# Values estimated by a neural network for materials that may not exist (not calculations)

Compound	Symmetry	Method	γ_surf [J/m2]
PdCs2O2 (103)	Immm	ML-r2SCAN	0.4